# Values estimated by a neural network

## vanadium metal in Im-3m, #229, dilute Ta dopant
ML-DFT (r2SCAN) results
impurity solution energy relative to its pure element: 0.11 eV